{"formula": "antimony in nickel at 550 K", "xc": "ML-r2SCAN", "free energy of segregation to grain boundaries [eV]": -0.74}
{"formula": "Bi in Ti at 650 K", "xc": "ML-r2SCAN", "free energy of segregation to grain boundaries [eV]": -0.38}
{"formula": "cobalt in rhodium at 750 K", "xc": "ML-r2SCAN", "free energy of segregation to grain boundaries [eV]": -0.18}
{"formula": "N in Ir at 450 K", "xc": "ML-r2SCAN", "free energy of segregation to grain boundaries [eV]": -1.23}
{"formula": "rhenium in palladium at 600 K", "xc": "ML-r2SCAN", "free energy of segregation to grain boundaries [eV]": -0.17}
{"formula": "zirconium in aluminum at 700 K", "xc": "ML-r2SCAN", "free energy of segregation to grain boundaries [eV]": -0.43}
{"formula": "Fe in Ag at 700 K", "xc": "ML-r2SCAN", "free energy of segregation to grain boundaries [eV]": -0.10}
{"formula": "chromium in tungsten at 400 K", "xc": "ML-r2SCAN", "free energy of segregation to grain boundaries [eV]": -0.68}
{"formula": "rhenium in aluminum at 700 K", "xc": "ML-r2SCAN", "free energy of segregation to grain boundaries [eV]": -0.29}
{"formula": "scandium in molybdenum at 850 K", "xc": "ML-r2SCAN", "free energy of segregation to grain boundaries [eV]": -0.48}
{"formula": "C in hcp Co at 850 K", "xc": "ML-r2SCAN", "free energy of segregation to grain boundaries [eV]": -0.54}
{"formula": "Mg in Cu at 900 K", "xc": "ML-r2SCAN", "free energy of segregation to grain boundaries [eV]": -0.44}
{"formula": "iron in molybdenum at 400 K", "xc": "ML-r2SCAN", "free energy of segregation to grain boundaries [eV]": -0.68}
{"formula": "cadmium in iridium at 600 K", "xc": "ML-r2SCAN", "free energy of segregation to grain boundaries [eV]": -0.81}
{"formula": "W in Ta at 800 K", "xc": "ML-r2SCAN", "free energy of segregation to grain boundaries [eV]": -0.12}
{"formula": "sodium in molybdenum at 600 K", "xc": "ML-r2SCAN", "free energy of segregation to grain boundaries [eV]": -1.15}